- PuY2Se4 (Imma): ML-hybrid DFT (HSE06) estimated band gap E$_{g}$ 0.0 eV